Estimated by a model fitted to DFT

{"compound": "α-Al2O3", "space_group": "R-3c, rhombohedral", "system": "Be incorporated on the Al sublattice next to Lu incorporated on the Al sublattice", "method": "estimated HSE06", "remark": "shallow levels aren't counted", "acceptor ionization energy (0/-1) [eV]": 1.39}
{"compound": "monoclinic HfO2", "system": "Te incorporated on the O sublattice next to the O vacancy", "method": "ML-HSE06", "remark": "shallow levels aren't counted", "ε(-1/-2) − E_v [eV]": 5.26}
{"compound": "zincblende BAs", "system": "B vacancy next to an interstitial F atom", "method": "ML-estimated HSE06", "remark": "shallow levels aren't counted", "acceptor ionization energy (0/-1) [eV]": 0.91}
{"compound": "cubic diamond (C)", "system": "Ba at a substitutional site next to O at a substitutional site", "method": "ML-HSE06", "remark": "shallow levels aren't counted", "acceptor ionization energy (0/-1) [eV]": 2.46}